These calculated values have been blurred a little, so none is exact

When the B–vacancy pair (B$_\text{Si}$–v$_\text{Si}$) in diamond cubic elemental silicon is calculated with approximate HSE06, the binding energy E$_b$ for neutral defects (positive = bound) is 1.02 eV.
We ran approximate HSE06 on In on Ga's site next to a vacancy of O in beta-Ga2O3 (space group C2/m) and found that its binding energy E$_b$ for In$_\text{Ga}^{0}$ + v$_\text{O}^{2+}$ → (In$_\text{Ga}$-v$_\text{O}$)$^{2+}$ (positive = bound) is -0.47 eV.
When the Sn–Cu complex (Sn$_\text{Hf}$–Cu$_\text{i}$) in monoclinic hafnium(IV) oxide is calculated with approximate HSE06, the binding energy E$_b$ for Sn$_\text{Hf}^{0}$ + Cu$_\text{i}^{2+}$ → (Sn$_\text{Hf}$-Cu$_\text{i}$)$^{2+}$ (positive = bound) is 0.1 eV.
When the Y–vacancy complex (Y$_\text{Ca}$–v$_\text{F}$) in fluorite calcium difluoride is calculated with approximate HSE06, the binding energy E$_b$ for Y$_\text{Ca}^{+}$ + v$_\text{F}^{+}$ → (Y$_\text{Ca}$-v$_\text{F}$)$^{2+}$ (positive = bound) is -0.8 eV.
When the Ta–vacancy complex (Ta$_\text{Hf}$–v$_\text{Hf}$) in hafnium zirconate (HfZrO$_4$) (space group Pc, #7) (ordered arrangement of the alloy atoms) is calculated with approximate HSE06 (remark: the host may rearrange around Ta_Hf–v_Hf(+1); the host may rearrange around Ta_Hf–v_Hf(0)), the E(+/0) - E$_{VBM}$ is 2.07 eV.
We ran approximate HSE06 on the C–Zn complex (C$_\text{Al}$–Zn$_\text{Al}$) in sapphire (aluminum(III) oxide) and found that its E(0/-) - E$_{VBM}$ is 5.91 eV.
When the F–Ti complex (F$_\text{O}$–Ti$_\text{Mg}$) in rock salt magnesium monoxide is calculated with approximate HSE06, the binding energy E$_b$ for F$_\text{O}^{+}$ + Ti$_\text{Mg}^{0}$ + e⁻ → (F$_\text{O}$-Ti$_\text{Mg}$)$^{0}$ (positive = bound) is 0.48 eV.
When the In–vacancy pair (In$_\text{Ge}$–v$_\text{Ge}$) in diamond-cubic germanium (space group Fd$\bar{3}$m, #227) is calculated with approximate HSE06, the E(-/2-) - E$_{VBM}$ is 0.44 eV.
When the F–F complex (F$_\text{C}$–F$_\text{i}$) in 4H-carborundum (space group P6$_3$mc, #186) is calculated with approximate HSE06, the E(+/0) - E$_{VBM}$ is 2.16 eV.
We ran approximate HSE06 on the C–vacancy complex (C$_\text{O}$–v$_\text{O}$) in bixbyite diindium trioxide (space group Ia$\bar{3}$, #206) and found that its binding energy E$_b$ for Fermi level at the conduction band minimum (positive = bound) is 1.71 eV.
We ran approximate HSE06 on F on O's site next to interstitial H in cubic Y2O3 (space group Ia-3) and found that its E(0/-) - E$_{VBM}$ is 5.17 eV.
We ran approximate HSE06 on migration of the Hf interstitial in ordered crystalline indium gallium zinc oxide (q = +4) (remark: In r2SCAN a form with the displaced host atom further from the guest, or the host further rearranged, lies up to 0.9 eV below the lowest compact form) and found that its barrier to migration in the [0 1 0] direction is 1.54 eV.